Compound & Space group & Case & Functional & Formation energy [eV] \\
\hline
Lu4HfGe3O14 & R-3m & neutral Hf vacancy, Hf-rich & ML-r2SCAN+rVV10 & 16.08 \\
trigonal CsNd2LuSO4 & P-3m1 & neutral S vacancy, sulfur chemical potential at its upper limit & ML-r2SCAN & 5.30 \\
orthorhombic SrB2Pt & Cmcm & neutral Pt vacancy, platinum chemical potential at its upper limit & ML-r2SCAN & 3.27 \\
tetragonal intermetallic Zr2RhAu3 & P4mm & neutral Rh vacancy, rhodium chemical potential at its upper limit & ML-r2SCAN & 1.71 \\